Surrogate-model predictions

[estimated HSE06] 4H-SiC in P6_3mc, F_{i}-Na_{C} pair (remark: shallow levels aren't counted): (0/-1) thermodynamic transition level above the valence band edge = 1.81 eV